These calculated values have been blurred a little, so none is exact

{"formula": "wurtzite GaN", "sg": "P63mc", "case": "Li on Ga's site next to Zn on Ga's site", "xc": "approximate HSE06", "remark": "the host may rearrange around Li_Ga–Zn_Ga(0)", "binding energy E_b (Li_{Ga}⁰ + Zn_{Ga}⁰ → (Li_{Ga}–Zn_{Ga})⁰, isolated defects minus complex) [eV]": 0.51}
{"formula": "HfO2", "sg": "Pca21", "case": "C on O's site next to Si on Hf's site", "xc": "approximate HSE06", "remark": "the host may rearrange around C_O–Si_Hf(+6); C_O–Si_Hf(+6) may not be converged; the host may rearrange around C_O(+6); C_O(+6) may not be converged", "binding energy E_b (C_{O}⁶⁺ + Si_{Hf}⁰ → (C_{O}–Si_{Hf})⁶⁺, isolated defects minus complex) [eV]": 2.3}